# Surrogate-model predictions for possibly hypothetical materials

When Mn2CaAuN in Pmmm is calculated with ML-r²SCAN, the bulk/shear modulus ratio is 1.7. When LaAc2K3S6 in C2/m, monoclinic is calculated with ML-r2SCAN shifted to the HSE06 gap + SOC, the Abbe number is 15.